Every entry in this file is a machine-learned estimate of what the listed functional would return, not a calculated or measured result. Some random noise has been added.

When a N–Cd defect pair (Nᵢ–Cd_Ge) in zinc-blende Si₀.₅Ge₀.₅ (ordered arrangement of the alloy atoms) is treated with ML-hybrid DFT (HSE06), the binding energy Eb (energy cost of separating the pair) for neutral pair from neutral constituents is 1.7 eV.
The entry for a complex of Sn-site Ba and a vacant Sn site in α-SnO (P4/nmm, No. 129) records the ML-hybrid DFT (HSE06) binding energy (neutral pair from neutral constituents, positive = bound) as about 0.2 eV.
Evaluating the interfacial segregation energy for Mg at a site normally held by Ge sitting between the Ni3Si film and the Ge(111) surface (remark: an idealized interface) with ML-DFT (r2SCAN) gives -1.5 eV.
The ML-hybrid DFT (HSE06) binding energy (isolated defects minus complex) for neutral defects for Mg on a lattice site next to a N interstitial defect in Ge is about 1.9 eV.
The Eb (> 0 is attractive) for neutral pair from neutral constituents for Sb on Si's site next to interstitial B in zinc-blende SiGe (F-43m, an ordered alloy), according to ML-hybrid DFT (HSE06), is 0.5 eV.
With the ML-hybrid DFT (HSE06) functional, the binding energy (positive if they attract) (between neutral defects) for an Ag substitutional on Si complexed with a Cu substitutional on Si (AgSi–CuSi) in zinc-blende Si$_{0.5}$Ge$_{0.5}$ (atomically ordered alloy) works out to 0.4 eV.
Q: What is the ML-r2SCAN+rVV10 relaxed interfacial work of separation for Cu3Au(111) in contact with IrO2(110) across an interface containing Mn at 1/3 monolayer coverage (remark: this method has passed no lab check, and failed one on pairs that react)? A: about 2.21 J m-2.
For an interstitial Cl atom complexed with an interstitial Pd atom in Si, the binding energy (positive if they attract) (between neutral defects) at the ML-hybrid DFT (HSE06) level of theory is 1.3 eV.
For the binding energy (positive if they attract) (between neutral defects) of F on O's site next to Mo on Ti's site in rutile TiO2 (P42/mnm), ML-hybrid DFT (HSE06) yields about 2.3 eV.
For H on Ge's site next to interstitial Fe in zinc-blende SiGe (F-43m, an ordered alloy), we find the ML-hybrid DFT (HSE06) pair binding energy for neutral defects (> 0 is attractive) to be 3.57 eV.
[ML-hybrid DFT (HSE06)] The binding energy (positive if they attract) (between neutral defects) for P on Cd's site next to S on Te's site in zinc-blende CdTe (F-43m) is about 0.64 eV.
The interfacial segregation energy (energy at the preferred interface site, taking the semiconductor interior as zero) for B occupying one Si site at the plane of contact between Nb3Ir and Si(111) (remark: an idealized interface), according to ML-DFT (r2SCAN), is -0.9 eV.
For Sb substituting for Si located at the Si(110)/VSi2 (CrSi2 type) boundary (remark: an idealized interface), the interfacial segregation energy at the ML-DFT (r2SCAN) level of theory is -0.56 eV.
Q: What is the ML-hybrid DFT (HSE06) binding energy (neutral pair relative to its separate neutral parts, positive if bound) for the 1NN complex of substitutional H on the S site with the Ta-on-W substitution in WS2 monolayer? A: 0.6 eV.
Method: ML-DFT (r2SCAN); property: work of separation after relaxation; structure: Ag(111) deposited over B at an areal density of 2.5 nm^-2 on TiSi-terminated Ti5Si3(10-11) (remark: not checked against measurements); value: about 1.9 J m-2.
For the CuAu(101)/YOF(0001) interface after the addition of O at 1/4 monolayer coverage (remark: not checked against measurements), the ML-DFT (r2SCAN) work of separation (relaxed separated slabs minus the joined interface, per unit area, with the impurity on its preferred side) is 0.48 J m-2.
ML-hybrid DFT (HSE06) | vanadium on Ge's site next to Y on Si's site in zinc-blende SiGe (F-43m, an ordered alloy) | binding energy Eb (neutral defects, isolated defects minus complex) | about 2.9 eV
